Predictions of a model fitted to DFT for materials that may not exist (not simulated directly):

ML-DFT-r2SCAN predicts that cesium cerium platinum oxide (CsCePtO₃) in C2/m, No. 12 has an electron effective mass for density of states calculations of 7 m_e.
ML-DFT-r2SCAN gives potassium cerium neptunium nitride (K₂CeNpN₄) in P2/m, No. 10 an electron effective mass for density of states calculations of 7 m_e.
ML-DFT-r2SCAN gives cesium barium osmium oxide (Cs₂BaOsO₄) in Cc, No. 9 an electron effective mass for density of states calculations of 8 m_e.
ML-DFT-r2SCAN predicts that KSc(SeO4)2 in P-3 has an electron effective mass for density of states calculations of 4 m_e.
ML-DFT-r2SCAN gives HfSr₃P₆O₂₄ in R3, No. 146 an electron effective mass for density of states calculations of 14 m_e.
ML-DFT-r2SCAN gives Nd3MnAlSe7 in I4/mmm an electron effective mass for density of states calculations of 2.6 m_e.
ML-r2SCAN+rVV10 predicts that K2Sb4Zn7 in C2/c has an electron effective mass for density of states calculations of 0.5 m_e.
ML-DFT-r2SCAN predicts that In₂Ta₅Rb₂K₅Cs₂O₂₄ in P1̄, No. 2 has an electron effective mass for density of states calculations of 8 m_e.
ML-r2SCAN+U predicts that barium cobalt iridium oxide (BaCoIrO₆) in P312, No. 149 has an electron effective mass for density of states calculations of 6 m_e.
ML-r2SCAN+rVV10 predicts that Cs2KAgO2 in Pnnm has an electron effective mass for density of states calculations of 1.1 m_e.
ML-r2SCAN+rVV10 gives magnesium zinc tin arsenide (MgZnSn₂As₄) in I4̄, No. 82 an electron effective mass for density of states calculations of 0.06 m_e.
ML-r2SCAN+U predicts that nickel vanadium fluoride (NiVF₅) in Immm, No. 71 has an electron effective mass for density of states calculations of 20 m_e.